Compound, Symmetry, Case, Method, Remark, Result
YGaCu2SnO7, P-4, at 300 K, ML-r2SCAN meta-GGA, -, frequency below which heat is carried (90%) 178 cm-1
Pd3Ga2Al3Sc, "R3m, no. 160", -, ML-r2SCAN meta-GGA, "probably metallic, and in good metals electrons carry most of the heat", minimum lattice thermal conductivity 0.9 W/(m K)